Machine-learning estimates, not calculations

hafnon, HfSiO4, Y substituting for Hf adjacent to an extra Fe atom between lattice sites; surrogate HSE06 (remark: shallow levels aren't counted); transition level below conduction band (0/-1): 2.61 eV
rhombohedral LaAlO3, Ag at a site normally held by Al with one Ca atom in place of a host La atom as its nearest neighbour; ML-predicted HSE06 (remark: shallow levels aren't counted); depth of the -2/-3 level below the CBM: 3.61 eV
silicon, chromium atom at an interstitial site beside a Te_Si substitution; surrogate HSE06 (remark: shallow levels aren't counted); depth of the +1/0 level below the CBM: 0.04 eV
wurtzite GaN, Mn_Ga-Ta_Ga pair; ML-HSE06 (remark: shallow levels aren't counted); +2/+1 thermodynamic level below the CBM: 2.47 eV
HfZrO4 (Pc), nearest-neighbour configuration of Li on the Hf sublattice and C at a site normally held by O, an ordered alloy; estimated HSE06 (remark: shallow levels aren't counted); charge transition level (-3/-5) below the conduction band minimum: 1.58 eV
crystalline InGaZnO4, with Ga and Zn ordered in rows, Ca-on-Zn substitution with Ta substituting for Zn as its nearest neighbour; ML-predicted HSE06 (remark: shallow levels aren't counted); charge transition level (+3/+2) below the conduction band minimum: 0.57 eV
rutile SnO2 (P42/mnm), complex of substitutional Ti on the Sn sublattice and a missing O atom; ML-HSE06 (remark: shallow levels aren't counted); depth of the +2/+1 level below the CBM: 0.19 eV
BN (F-43m), nearest-neighbor pair of interstitial Na and a Na atom at an interstitial site; estimated HSE06 (remark: shallow levels aren't counted); CBM-referenced depth of ε(0/-1): 0.09 eV
4H-SiC, Te_Si-O_i pair; ML-estimated HSE06 (remark: shallow levels aren't counted); transition level below conduction band (0/-2): 0.11 eV
beta-Ga2O3 (C2/m), 1NN complex of the Mo_Ga substitutional defect with Mo occupying one Ga site; ML-estimated HSE06 (remark: shallow levels aren't counted); +4/+3 thermodynamic level below the CBM: 2.67 eV
orthorhombic Si2N2O, C substituting for N directly beside substitutional Cd on the Si site; surrogate HSE06 (remark: shallow levels aren't counted); depth of the 0/-1 level below the CBM: 5.08 eV
bulk 2H-WSe2, phosphorus replacing a selenium atom beside indium in place of one tungsten atom; surrogate HSE06 (remark: shallow levels aren't counted); E_C − ε(-2/-3): 0.27 eV